Estimated by a model fitted to DFT

ML-predicted r2SCAN+rVV10 predicts that NdCd(100) on top of Cu2CdSiS4(010) (remark: this method failed a lab check: work of separation) has a work of separation per unit area of 2.3 J/m².
ML-predicted r2SCAN+rVV10 predicts that Al(100) on top of RuAl(110) has a work of separation per unit area of 4.2 J/m².
ML-predicted r2SCAN+rVV10 predicts that hexagonal Co(10-10) on top of LaOF(100) (remark: this method failed a lab check: work of separation) has a work of separation per unit area of 1.4 J/m².
ML-predicted r2SCAN+rVV10 gives AlGaN2(010) [wurtzite (10-10)] on top of ScTaO4(010) a work of separation per unit area of 1.8 J/m².
ML-predicted r2SCAN+rVV10 gives P6/mmm CoSn(10-10) on R-3m MgAl2Se4(0001) (remark: this method failed a lab check: work of separation) a work of separation per unit area of 0.5 J/m².
ML-predicted r2SCAN+rVV10 predicts that Pm-3m HfRu(100) on Im-3m W(110) has a work of separation per unit area of 5.6 J/m².
ML-predicted r2SCAN+rVV10 gives Pm-3n Nb3Pt(110) on I41/amd Mo2N(001) a work of separation per unit area of 4.3 J/m².
ML-predicted r2SCAN+rVV10 predicts that YB2(10-11) on top of CuAl2(110) has a work of separation per unit area of 2.5 J/m².